Estimates, from a fitted model

For each compound: ML-estimated highest phonon frequency [cm⁻¹]; ML-estimated formation enthalpy [eV/atom]; ML-estimated Young's modulus [GPa]; ML-estimated thermal conductivity κ [W/(cm K)]
TiOs3O8: 785 -1.6 270 0.155
Sb0.02Nb0.98O0.89N: 802 -1.9 320 0.075
CICl4: 1203 -0.17 10 0.0110
Yb2CuO4: 616 -2.9 160 0.0498
CsCdBr3O9: 818 -0.48 31 0.0098
SiZnAlH: 1163 -0.07 100 0.075
monoclinic Ca2CoBiO6 [P2_1/m, #11]: 654 -2.1 160 0.0233
Cs0.96Li0.04NbSi3O9: 1160 -3.0 110 0.0206
SnS1.45Se0.55: 329 -0.51 52 0.0343
La2AgSbS5: 331 -1.5 71 0.0075
Ce2I3N: 358 -1.9 38 0.0119
Rb5K3P4O14: 1092 -2.6 41 0.0106
PO2: 1339 -2.2 44 0.050
GeNi2: 288 -0.31 130 0.220
RbSrAl3Br9Cl3: 449 -1.8 14 0.00461
orthorhombic Zn2C2 [Immm, #71]: 992 0.26 150 0.127
Y2S: 270 -1.6 100 0.105
W6HCl11: 963 -0.8 31 0.0179
Yb2FeF9: 619 -3.7 90 0.0224
ZrFeBi0.5Nd0.5PbO6: 708 -2.4 140 0.0155
Li3GdAs2: 355 -1.1 100 0.0300
Ba1.9Sr0.1MgMoO6: 784 -2.9 200 0.0389
KCaN: 431 -0.49 53 0.0351
K0.11H0.15Mn0.95V0.05O2.05: 1097 -1.9 120 0.0293
V3H24C6Se4N6 [P-1]: 3093 -0.27 27 0.0188
orthorhombic MnMo3C8Se7N5 [P2_12_12_1, #19]: 1754 0.10 26 0.0404
Tl2CdTe2: 134 -0.34 32 0.00444
TaAu3S4: 403 -0.41 38 0.0152
Ba3Cr0.85Ti0.15N3 [P63/m]: 791 -1.0 52 0.0147
Zn3Co2C3P4O21: 1647 -2.0 100 0.0242
Al2Se2S5: 514 -0.76 29 0.0243
SmTaO3: 637 -3.3 220 0.0473